Properties predicted by machine learning for known or invented materials:

ML-DFT-r2SCAN gives Y2Zn2Au intermetallic in Cmmm, No. 65 an rms electron group velocity at E_F of 4.72 ×10⁵ m/s.